Estimates, from a fitted model

It is known that CsCdSb3Se6 has an ML-estimated energy gap of 1.38 eV.
It is known that K2ZnBi2S5 has an ML-estimated energy gap of 1.56 eV.